Surrogate-model predictions

Calculations on the first-neighbour pair formed by N occupying one O site and Ca at a site normally held by Si in quartz (SiO2) (space group P3221) with estimated HSE06 yield a binding energy (attraction positive) for Ca_Si(+1) + N_O(+1) → Ca_Si–N_O(+2) of 3.93 eV.